ML estimates for real and hypothetical materials (not simulated directly)

tetragonal MgIr4Zn2Si (space group P4/mmm) by ML-DFT-r2SCAN => plasma frequency 6.7 eV